Estimates, from a fitted model

Table. ML-estimated band gap E_g [eV].
CsYCdSe0.96S2.04 = 2.9
KGdFe2Te5 = 0.29
Sr0.95Ba0.05YAgTe3 = 1.5
RhAsSe4 = 1.1
Cs2CeBi4O9 = 2.3
LiBaAsO4 = 5.5
Rb2Zr0.03Re0.97Cl6 (Fm-3m) = 2.1
La1.4Ca0.6FeO4 = 2.1
Rb9As13S24 = 2.3
Co2.92Ni0.08O4 = 1.5
Ag0.1Cs1.9N3I = 3.9
AgGaMg2Te4 = 1.9
Cu2AgPS4 = 2.4
Nb2ZnS6 = 1.2
Pb0.7Sn0.3S = 0.77
Al0.08Ga0.92As = 1.5
Cs1.8Rb0.2CdGe3Se8 = 2.3
Ca2FeSbS6 = 1.3
Mn7V6Se14 = 1.3
Ba2NiMo2O8 = 1.5
CuCoS2 = 0.62
NaGa2AgSe4 = 2.0
TlLaS2 = 2.5
NaB(IO3)4 = 4.1